Estimates from a network trained on simulations (not simulated directly)

When La3Sn7 on Ga2AsSb(110) is calculated with ML-DFT (r2SCAN), the interface energy is 0.07 J/m².
When a film of VN on GaAs(110) is calculated with ML-DFT (r2SCAN), the interface energy is 1.07 J/m².
We ran ML-DFT (r2SCAN) on a film of Ti4P3 on AlGaAs2(110) and found that its interface energy is 1.06 J/m².
We ran ML-DFT (r2SCAN) on a film of ZrBi on Si(111) and found that its interface energy is 0.33 J/m².